Surrogate-model predictions

ML-estimated r2SCAN meta-GGA predicts that interstitial Mo (Moᵢ) diffusion in orthorhombic Si₂N₂O (No. 36) (charge state 0) has a migration barrier of 0.93 eV.
ML-r2SCAN meta-GGA gives interstitial N (Nᵢ) diffusion in polar orthorhombic HfO₂ (No. 29) (charge state -1) a migration barrier of 0.86 eV.
ML-predicted HSE06 hybrid DFT predicts that Cr migration by the interstitial mechanism in In2O3 (Ia-3) (bixbyite, charge +2) has a migration barrier of 1.08 eV.
ML-estimated HSE06 hybrid DFT gives migration of the I_As–V_As pair in zinc-blende GaAs (No. 216) (charge state -3) a migration barrier of 3.28 eV.